Surrogate-model predictions

- tetragonal WB (001)/α-Co2Si (100): estimated r2SCAN+rVV10 work of separation 5.12 J m-2
- M'-type GdTaO4 (010)/rhombohedral TlErS2 (0001): estimated r2SCAN+rVV10 work of separation 0.25 J m-2
- V(110) on Ta-ended Ta2N(0001) (ε-Fe2N structure): estimated r2SCAN+rVV10 (remark: this method has passed no lab check, and failed one on pairs that react) work of separation 5.64 J m-2
- W (110)/LaGaO3 (100): estimated r2SCAN+rVV10 (remark: this method failed a lab check: a work of adhesion's change between two substrates) work of separation 2.39 J m-2
- Cmcm YSi(010) on Pm-3m ThRh3(111): estimated r2SCAN+rVV10 work of separation 2.77 J m-2
- Sr (001)/Cu2O (111): estimated r2SCAN+rVV10 (remark: this method failed a lab check: a work of adhesion's change between two substrates) work of separation 2.21 J m-2
- orthorhombic HfSi2 (021)/orthorhombic NbB (010): estimated r2SCAN+rVV10 work of separation 4.07 J m-2
- Fm-3m LaMg3(100) on R-3c InBO3(10-14): estimated r2SCAN+rVV10 (remark: this method failed a lab check: work of separation) work of separation 2.01 J m-2
- rhombohedral double perovskite Ba2BiSbO6 (11-20)/trigonal TiS2 (0001): estimated r2SCAN+rVV10 work of separation 0.35 J m-2
- C49 ZrSi2 (010)/rhombohedral Ba3As2O8 (01-12): estimated r2SCAN+rVV10 (remark: this method failed a lab check: work of separation) work of separation 1.13 J m-2
- rhombohedral MoB2 (10-11)/orthorhombic RuB2 (001): estimated r2SCAN+rVV10 work of separation 4.31 J m-2
- Pm-3m ScPt(111) on Fm-3m Rh2P(111): estimated r2SCAN+rVV10 work of separation 2.87 J m-2
- hexagonal Re (0001)/trigonal MgCl2 (0001): estimated r2SCAN+rVV10 (remark: this method failed a lab check: work of separation) work of separation 0.21 J m-2
- hexagonal Nb4AlC3 (0001)/orthorhombic IrSi (011): estimated r2SCAN+rVV10 work of separation 4.23 J m-2
- 3C-Ag (111)/orthorhombic Ti6Ge5 (110): estimated r2SCAN+rVV10 work of separation 2.26 J m-2
- orthorhombic Cu3Ge (100)/tetragonal Ta2Se (001): estimated r2SCAN+rVV10 work of separation 0.69 J m-2
- Ir (001)/C54-structured TiSi2 (001): estimated r2SCAN+rVV10 (remark: this method has passed no lab check, and failed one on pairs that react) work of separation 5.56 J m-2
- tetragonal YSi2 (103)/tetragonal Ta2B (211): estimated r2SCAN+rVV10 work of separation 3.46 J m-2
- body-centered cubic Nb (100)/MgCu2-type ZrW2 (110): estimated r2SCAN+rVV10 work of separation 5.17 J m-2
- hexagonal LaGa2 (0001)/cubic TaC (100): estimated r2SCAN+rVV10 work of separation 1.93 J m-2
- L12 VRh3 (100)/FeSi-type PdGa (100): estimated r2SCAN+rVV10 work of separation 3.54 J m-2
- rhombohedral Ni3S2 (10-11)/hexagonal Ta2GaC (0001): estimated r2SCAN+rVV10 work of separation 3.68 J m-2
- cubic TiN (100)/cubic CsAu (100): estimated r2SCAN+rVV10 (remark: this method failed a lab check: work of separation) work of separation 0.68 J m-2
- cubic AuZn (110)/tetragonal AlGaAs2 (112) [zincblende (110)]: estimated r2SCAN+rVV10 (remark: this method failed a lab check: work of separation) work of separation 1.44 J m-2